Machine-learning estimates, not calculations

ML-estimated HSE06 gives a complex of As on the Ge site and substitutional As on the Si sublattice in zinc-blende SiGe (an ordered alloy) (remark: shallow levels aren't counted) a ε(+2/+1) − E_V of 0.52 eV.
ML-HSE06 gives Be on Al's site next to Ti on Al's site in alpha-Al2O3 a stabilization energy of the pair in Be_Al(+1) + Ti_Al(+1) → Be_Al–Ti_Al(+2) of -0.06 eV.
ML-estimated r2SCAN gives migration of interstitial Pd in BN (P63/mmc) (hexagonal, charge +2) a migration barrier of 0.42 eV.
surrogate HSE06 predicts that a single Sb atom replacing C and N occupying one C site on neighbouring sites in 4H-SiC has a binding energy of the +1 complex of 0.18 eV.
ML-estimated HSE06 gives a complex of the F-on-N substitution and substitutional O on the Si site at nearest-neighbour separation in orthorhombic Si2N2O (remark: shallow levels aren't counted) a depth of the -3/-4 level below the CBM of 0.27 eV.
ML-estimated r2SCAN gives interstitially diffusing Ta, q = +2 in Y3Al5O12 (garnet) a diffusion barrier of 1.4 eV.
estimated HSE06 predicts that a nearest-neighbor pair of substitutional tellurium on the oxygen sublattice and substitutional boron on the hafnium sublattice in polar orthorhombic HfO2 (remark: shallow levels aren't counted) has a depth of the +7/+5 level below the CBM of 5.55 eV.
surrogate HSE06 predicts that interstitial Pd diffusion in HfSiO4 (I41/amd) (zircon-type, charge +1) has a diffusion barrier of 0.43 eV.
ML-predicted r2SCAN predicts that Ta migration by the interstitial mechanism in Si3N4 (P63/m) (β-phase, charge 0) has a migration barrier of 1.12 eV.
estimated HSE06 gives a vacancy on the C site paired with a N interstitial in diamond a binding energy (positive if they attract) (between neutral defects) of 6.55 eV.
surrogate HSE06 predicts that Ge on Y's site next to Ti on Y's site in cubic Y2O3 (Ia-3) has a binding energy of the complex formed via Ge_Y(-1) + Ti_Y(0) → Ge_Y–Ti_Y(-1) of 0.38 eV.
ML-predicted HSE06 gives Ge on Zr's site next to interstitial Zr in HfZrO4 (Pc) (an ordered alloy) a binding energy of the pair in charge state +2 of 1.83 eV.
ML-HSE06 predicts that the Y_Ga substitutional defect with Al at a site normally held by Ga as its nearest neighbour in hexagonal GaN has a binding energy (positive if they attract) (Al_Ga(0) + Y_Ga(0) → Al_Ga–Y_Ga(0)) of 0.03 eV.
ML-estimated HSE06 gives a single Ca atom replacing Ga next to substitutional Cd on the Ga site in β-Ga2O3 (C2/m) a binding energy of the complex formed via Ca_Ga(0) + Cd_Ga(+1) → Ca_Ga–Cd_Ga(+1) of 0.37 eV.
ML-predicted HSE06 gives rhenium substituting for magnesium paired with a Cu_i interstitial in rock-salt MgO a binding energy (positive if they attract) (Re_Mg(+2) + Cu_i(+2) → Re_Mg–Cu_i(+4)) of -1.16 eV.
ML-predicted HSE06 predicts that Ag on Zn's site next to Si on Ga's site in InGaZnO4 (P2/m) (an ordered alloy) has an energy lowering upon pairing, Ag_Zn(0) + Si_Ga(+1) → Ag_Zn–Si_Ga(+1) of 0.25 eV.